Output of a DFT surrogate for known or invented materials (not simulated directly).

Compound, Symmetry, Method, Result
CaPt3In2, P6/mmm, ML-r²SCAN, plasma energy 5.49 eV
TiNb2B2, P4/mbm, ML-r²SCAN, plasma energy 4.48 eV
SrPd3Al2, Cmcm, ML-r²SCAN, plasma energy 3.83 eV
LaYPtCu, Amm2, ML-r²SCAN, plasma energy 3.88 eV
SrNiIn, Pccm, ML-r²SCAN, plasma energy 3.39 eV
MnPd9In2, P4/mmm, ML-r²SCAN, plasma energy 4.21 eV
Y3Cu2Zn9, Immm, ML-r²SCAN, plasma energy 4.02 eV
Zr2SiN4, P-4m2, "ML-r²SCAN, from the Fermi surface", mean free-carrier plasma frequency ωpl 2.09 eV
Ti4Mo3Ni, Pmmm, ML-r²SCAN, plasma energy 5.24 eV
AgAl5As, P4/mmm, ML-r²SCAN, plasma energy 7.13 eV
BaLaAg6As, Pmm2, ML-r²SCAN, plasma energy 3.07 eV
Sc16CoCuRh2Au2, P1, ML-r²SCAN, plasma energy 1.25 eV
Mo2SbSe2, P63/mmc, ML-r²SCAN+rVV10, plasma energy 2.46 eV
Co3CuSiNi16Ru, R-3m, ML-r²SCAN, plasma energy 4.35 eV
Sc3RuGe3, C2/m, ML-r²SCAN, plasma energy 2.18 eV
Sc5AlGe4Rh4, P4/mmm, ML-r²SCAN, plasma energy 2.91 eV
Ba4Co2Hf5, P2/m, ML-r²SCAN, plasma energy 1.98 eV
Pd8Ag2Ge, C2/m, ML-r²SCAN, plasma energy 3.94 eV
Ni6AlAs, P4/mmm, ML-r²SCAN, plasma energy 2.16 eV
BaLa2P, R-3m, ML-r²SCAN+rVV10, plasma energy 1.74 eV
CoZn2, I4/mmm, ML-r²SCAN, plasma energy 4.88 eV
Sr5Nb3V2As5, P4/nmm, ML-r²SCAN, plasma energy 2.11 eV
MoBNi2, I-4m2, ML-r²SCAN, plasma energy 4.27 eV
ordered MgGe0.5Si1.5, Fmmm, ML-r²SCAN, plasma energy 6.15 eV
Y2ZnSnGe, F-43m, ML-r²SCAN, plasma energy 1.44 eV
MnRu2O7, R-3c, ML-r²SCAN, plasma energy 2.03 eV
LaScPd2, P4/mmm, ML-r²SCAN, plasma energy 5.19 eV
Y2PPo, I41/amd, ML-r²SCAN, plasma energy 3.50 eV
HfIrS, Pmn21, ML-r²SCAN, plasma energy 3.03 eV
Sr3Nb6Al3Ag2, P21/m, ML-r²SCAN, plasma energy 2.28 eV
LaSnBi, Cmcm, ML-r²SCAN, plasma energy 4.28 eV
Gd3GaC, P63/mmc, ML-r²SCAN+rVV10, plasma energy 1.45 eV